Estimates, from a fitted model

Columns: ML-estimated Young's modulus [gigapascals]; ML-estimated volume per atom V₀ [Å³]; ML-estimated thermal conductivity [W/(m K)]; ML-estimated bulk modulus [GPa]
Hf1.9La0.1Ge is 190 19.87 8.6 128
Er0.6337Sr0.0334Yb0.667Lu0.667Si2O7 is 190 12.63 4.16 152
Nb2O9S2 is 77 13.62 3.70 33.4
Fe6ScSi6 is 290 12.22 6.2 183
B2H14N2Sr is 24 9.54 2.02 16.4
Ni2.7968Co0.2432Al0.88W0.08 is 220 11.42 18.8 186
Ti0.67V0.33C is 480 9.94 26.8 254
Tm0.11Tb0.89 is 57 31.5 6.9 40.0
Ga0.5Nb0.5C is 310 11.44 25.3 213
C3PtTa4 is 360 12.39 21.7 303
Ti0.6305Hf0.0195Ta0.11V0.24C is 460 10.26 18.9 256
As3Ca6H4O16Tb is 100 12.66 1.84 79
BNi0.6Cu0.4 is 270 8.43 32.5 203
Gd2S7Ti2 is 100 20.1 0.93 82
Rh6Ge5 (C2/c) is 180 14.78 7.8 171
Te0.15Ti0.85 is 130 17.94 3.65 106
HfMoSb is 210 19.18 10.1 150
Co2Fe0.94Cr0.06Si is 240 11.14 51 243
Sr10Sm2Cl4O11 is 90 19.41 1.58 69
Ge0.25Sn0.75 is 64 30.6 5.8 52
C5FHfNbTaTi is 380 10.97 13.9 252
Ba2Ga4Gd4O21Tc2 is 120 13.83 1.77 100
Ti0.63W0.37C is 521 10.26 30.4 300
Sm4Co2In0.7784Mg0.1946Ge4 is 120 20.8 1.36 87
Ta0.54Fe0.37Al0.054Ga0.036 (R-3m) is 260 14.90 10.7 219
chromous oxide is 160 10.27 15.2 150
AlAs2Ce2 is 100 25.4 1.74 75
HfZrMoC3 is 430 11.83 15.1 255